Machine-learning estimates for materials that may not exist (not first-principles results):

ML-r2SCAN predicts that Ru3Al (No. 59) has a shear modulus of 114 GPa.
an ML model of a learned potential predicts that a-Si0.63Sc0.37O1.581N0.156 has a density of 2.81 g/cm³.
ML-r²SCAN+rVV10 with HSE06 band edges predicts that the YPd3(111)/Li3Sb(110) interface, coincidence cell 2 (remark: this method failed a lab check) has an electron barrier of 0.50 eV.
ML-r²SCAN+rVV10 with HSE06 band edges predicts that Pt3Sn(111) on ScN(001) (rock salt structure) has an electron barrier of 0.08 eV.
ML-r2SCAN predicts that Zr3TiO8 (Ia-3) (remark: without LO-TO splitting) has a top optical phonon of 752 cm⁻¹.
an ML model of a dielectric-dependent hybrid+SOC gives the interface of SrHfxGe1−xO3 (x = 0.5) with PbTiO3, strained to PbHfO3 (001) (remark: this method failed a lab check) a hole barrier from the first layer into the second of -1.42 eV.
ML-r2SCAN predicts that V4AlC4 (No. 87) has a plasma frequency of 3.29 eV.
ML-r2SCAN gives LuBiO3 (No. 62) a hole mass of 1.58 m_e.
ML-r²SCAN+rVV10 predicts that Ba2ZnN2(001) grown on BeTe(110) (remark: this method failed a lab check) has a work of separation of 0.44 J/m².
ML-r²SCAN+rVV10 gives a-Zr7Te7S86 (remark: a learned potential made the glass) a formation energy of -0.08 eV/atom.
ML-r²SCAN with HSE06 band edges predicts that YNi on a Si(111) substrate, with segregated Ge (remark: this method failed a lab check) has an electron barrier of 0.37 eV.
ML-HSE06+SOC gives the interface of In0.4375Ga0.5625As0.4375Sb0.5625 with InxGa1−xSb (x = 0.0625), strained to GaSb (001) (remark: this method failed a lab check) an electron barrier from the first layer into the second of 0.42 eV.
ML-r²SCAN+rVV10 gives Al5AgSe8 (No. 157) a mean lattice thermal conductivity with one isotope of each element at 300 K by the Boltzmann equation in r2SCAN of 2.30 W/(m K).
ML-r2SCAN predicts that the neutral Co vacancy (V_{Co}) in CoPdGe2 (No. 11) (under cobalt-rich conditions) has a defect formation energy of 1.08 eV.
ML-r2SCAN gives Ta66Sn6Mo5B23 metallic glass (remark: a learned potential made the glass) a density of 14.35 g/cm³.
ML-r2SCAN predicts that the lanthanum selenite (100) surface (No. 62) has a surface energy of 0.43 J/m².
ML-r²SCAN+rVV10 predicts that a-Si0.54Ca0.29Y0.17O0.953N0.448 (remark: a learned potential made the glass) has a formation energy of -2.65 eV/atom.
ML-HSE06+SOC predicts that AlAs0.4375Sb0.5625/In0.3125Ga0.6875As0.5P0.5 on InP(001) (remark: this method failed a lab check) has a hole barrier from the first layer into the second of 0.08 eV.
ML-r2SCAN gives Cd(SO2)2(AsCl6)2 (No. 43) a mean electron mass of 9.9 electron masses.
ML-r2SCAN gives Zn2In2Ge2Ir3Rh (No. 71) an energy of formation of -0.31 eV per atom.
ML-HSE06+SOC gives the interface of In0.1875Al0.0625Ga0.75As with InxAl1−xP (x = 0.3125), strained to GaP (001) (remark: this method failed a lab check) a hole barrier from the first layer into the second of 1.00 eV.
ML-r²SCAN+rVV10 gives the VSc2C2 (31-1) surface (No. 12) a work function of 3.60 eV.
ML-r2SCAN predicts that the Na3Be5GeSb3 (11-23) surface (No. 160) has a surface energy of 0.64 J/m².
ML-HSE06 predicts that a-Ge16Se73S11 (remark: a learned potential made the glass) has a predicted gap without tail states of 2.42 eV.